Surrogate-model predictions for possibly hypothetical materials.

When a (0001)-oriented surface of hexagonal Fe4LaSi2 (P63/mmc) is calculated with ML-r²SCAN, the surface energy σ is 1.71 J m-2. We ran ML-r²SCAN on triclinic La2GeO7Si (P-1) and found that its shear modulus G is 44.5 GPa. We ran ML-r2SCAN+rVV10 on tetragonal ZrSc2Sb3 (I4/mmm) and found that its estimated VBM–CBM gap is 0.00 eV. We ran ML-HSE06 on the (0001) surface of Sr3WO6 (R-3) (from the bulk band edges) and found that its ionization energy is 4.64 eV. When Gd4Sb2SnSe (P2/m) is calculated with ML-r2SCAN+rVV10, the estimated VBM–CBM gap is 0.00 eV. When orthorhombic Pt6Pd6La (Immm) is calculated with ML-r²SCAN, the shear modulus G is 54 GPa. When orthorhombic Ga2Sr3Sb4 (Pnma) is calculated with ML-HSEsol, the clamped-ion dielectric permittivity ε(∞) is 11.8. When non-crystalline As33Ge11Si16Te40 is calculated with an ML model of a learned potential, the density (d) is 4.70 g/cm^3. When crystalline W3Ir on amorphous ZrO2 is calculated with ML-r²SCAN (remark: a learned potential made the glass), the work of adhesion Wad for rigid separation is 3.26 J m-2. We ran ML-PBEsol on a (10-14)-oriented surface of rhombohedral MgTa2S (R-3m) and found that its electron work function is 3.81 eV. When amorphous Si55Mo27Y18 oxide is calculated with ML-r2SCAN with HSE06's shift (remark: a learned potential made the glass; this method failed a lab check), the estimated Tauc gap is 4.33 eV. When the iridium(110) (Fm-3m)/scandium fluoride (100) (Pm-3m) interface is calculated with ML-r2SCAN+rVV10 with HSE06 band edges (remark: this method failed a lab check), the n-type Schottky barrier is 2.71 eV.